Surrogate-model predictions for known or invented materials (not simulated directly).

When Au5ScY6 (Immm) is calculated with ML-r2SCAN, the min. plasma freq. is 2.4 eV.